## Cr (110)/ML PbI2 contact
ML-r²SCAN+rVV10 results
unrelaxed work of adhesion: 2.32 J m⁻²

## BaIn4Ho2Al [#166]
ML-r2SCAN results
heat of formation: -0.49 eV per atom

## W0.74Zr0.26Ox glass
ML-r²SCAN+rVV10 results
remark: a learned potential made the glass
ρ: 5.37 g cm⁻³

## In0.0625Al0.9375As–InAs0.8125Sb0.1875 heterointerface (substrate: GaAs(001))
ML-HSE06 + SOC results
remark: this method failed a lab check
VBO (In0.0625Al0.9375As relative to InAs0.8125Sb0.1875): -1.10 eV